Machine-learning estimates, not calculations

compound & functional & remark & work of separation per unit area [J/m²] \\
\hline
hexagonal MoS2(0001)/cubic CdF2(111) stack & ML-estimated r2SCAN+rVV10 & - & 0.3 \\
orthorhombic Nb2C(100)/tetragonal AlInAs2(001) [zincblende (100)] stack & ML-estimated r2SCAN+rVV10 & this method failed a lab check: work of separation & 2.6 \\